Estimated by a model fitted to DFT

When fcc Co(100) deposited on Mg₂Sn(111) is calculated with ML-estimated r²SCAN+rVV10 (remark: this method failed a lab check: work of separation), the work of separation is 1.9 J/m².
When the Na₂O(110)/Hf(0001) interface is calculated with ML-estimated r²SCAN+rVV10 (remark: this method failed a lab check: a work of adhesion's change between two substrates), the work of separation is 2 J/m².
When SrMg(111) deposited on Ti₅Si₃(10-10) is calculated with ML-estimated r²SCAN+rVV10, the work of separation is 2 J/m².
We ran ML-estimated r²SCAN+rVV10 on CaAl₄O₇(100) deposited on CaIn₂P₂(0001) and found that its work of separation is 0.9 J/m².
When CaCl₂(010) deposited on BeS(110) is calculated with ML-estimated r²SCAN+rVV10, the work of separation is 0.4 J/m².
When the SnO₂(101)/Tl(0001) interface is calculated with ML-estimated r²SCAN+rVV10 (remark: this method failed a lab check: a work of adhesion's change between two substrates), the work of separation is 1.1 J/m².
We ran ML-estimated r²SCAN+rVV10 on the Si-terminated W₅Si₃(110)/Re(0001) interface (remark: this method has passed no lab check, and failed one on pairs that react) and found that its work of separation is 4.3 J/m².
When Li(110) deposited on Nb₃Ge(100) is calculated with ML-estimated r²SCAN+rVV10, the work of separation is 2.1 J/m².
When NbIr(110) deposited on Pt₂Si(112) is calculated with ML-estimated r²SCAN+rVV10, the work of separation is 4.1 J/m².
When Zr₂Si(101) deposited on AuI(001) is calculated with ML-estimated r²SCAN+rVV10 (remark: this method failed a lab check: work of separation), the work of separation is 1.4 J/m².
When As(0001) deposited on Ti₂GaC(0001) is calculated with ML-estimated r²SCAN+rVV10, the work of separation is 2.8 J/m².
We ran ML-estimated r²SCAN+rVV10 on Pm-3m RuAl(100) on Cmcm V2B3(111) and found that its work of separation is 5.4 J/m².
When CdTe(110) deposited on NdScO₃(100) is calculated with ML-estimated r²SCAN+rVV10, the work of separation is 0.5 J/m².
When the LaInO₃(001)/Li(110) interface is calculated with ML-estimated r²SCAN+rVV10 (remark: this method failed a lab check: a work of adhesion's change between two substrates), the work of separation is 2.8 J/m².
When YH₂(111) deposited on BaAg₂(011) is calculated with ML-estimated r²SCAN+rVV10, the work of separation is 0.9 J/m².
When hexagonal La(0001) deposited on SnSe(100) (Pnma) is calculated with ML-estimated r²SCAN+rVV10 (remark: this method failed a lab check: work of separation), the work of separation is 1.6 J/m².
We ran ML-estimated r²SCAN+rVV10 on Au(100) deposited on Ba₄As₂O(110) (remark: this method failed a lab check: work of separation) and found that its work of separation is 1.3 J/m².
We ran ML-estimated r²SCAN+rVV10 on LaPt₂(110) deposited on WS₂(0001) (remark: this method failed a lab check: work of separation) and found that its work of separation is 1 J/m².
When PtSi(011) deposited on Rb₂TeCl₆(100) is calculated with ML-estimated r²SCAN+rVV10 (remark: this method failed a lab check: work of separation), the work of separation is 0.5 J/m².
When InP(100) deposited on RbI(100) is calculated with ML-estimated r²SCAN+rVV10, the work of separation is 0.3 J/m².
When LiZn(110) deposited on rhombohedral InSe(0001) is calculated with ML-estimated r²SCAN+rVV10 (remark: this method failed a lab check: work of separation), the work of separation is 0.5 J/m².
When hexagonal La(0001) deposited on AgAlS₂(101) is calculated with ML-estimated r²SCAN+rVV10 (remark: this method failed a lab check: work of separation), the work of separation is 2 J/m².
We ran ML-estimated r²SCAN+rVV10 on P6/mmm NbB2(0001) on Pmmn CuTe(001) and found that its work of separation is 2.2 J/m².
We ran ML-estimated r²SCAN+rVV10 on Nb₃Sn(100) deposited on NdPt₂(110) and found that its work of separation is 3.5 J/m².